Within ML-r2SCAN, CaRh6B4 (P6/mmm) is found to have a reflectance (λ = 650 nm) of 52 %.
LaCoGe3 (I4mm, no. 107) was studied in ML-r2SCAN, where its reflectance (λ = 650 nm) equals 57 %.
EuMg4CuSnRh (P-4m2, no. 115) was studied in ML-r2SCAN, where its reflectance (λ = 650 nm) equals 59 %.
BaLa3SbTe3 (P63mc) was studied in ML-r2SCAN+rVV10, where its reflectance (λ = 650 nm) equals 18 %.
Y3GaAl3Ge2 (P-62m) was studied in ML-r2SCAN, where its reflectance (λ = 650 nm) equals 57 %.
Y2MoBi (P4/mmm, no. 123) was studied in ML-r2SCAN+rVV10, where its reflectance (λ = 650 nm) equals 49 %.
Within ML-r2SCAN, ordered Si0.5Sn0.5 (I41/amd, no. 141) is found to have a reflectance (λ = 650 nm) of 63 %.
Zr2IrIn (Amm2, no. 38) was studied in ML-r2SCAN, where its reflectance (λ = 650 nm) equals 55 %.
Fe2Co2In (Immm, no. 71) was studied in ML-r2SCAN, where its reflectance (λ = 650 nm) equals 57 %.
Sr2Ni2Pt (P4/mbm) was studied in ML-r2SCAN, where its reflectance (λ = 650 nm) equals 49 %.
Ce3Al5Cu4Pt3 (P-62m, no. 189) was studied in ML-r2SCAN, where its reflectance (λ = 650 nm) equals 59 %.
Within ML-r2SCAN, Mg4Ga12Pt7Au (Cm, no. 8) is found to have a reflectance (λ = 650 nm) of 68 %.
Within ML-r2SCAN, CrAu6Zn (P4/mmm, no. 123) is found to have a reflectance (λ = 650 nm) of 74 %.
Within ML-r2SCAN, PdSbAu (I4mm, no. 107) is found to have a reflectance (λ = 650 nm) of 65 %.
Tb3Ni6Sn5 (Immm) was studied in ML-r2SCAN, where its reflectance (λ = 650 nm) equals 49 %.
Within ML-r2SCAN, N3Cu2Ge4 (C2/m, no. 12) is found to have a reflectance (λ = 650 nm) of 35 %.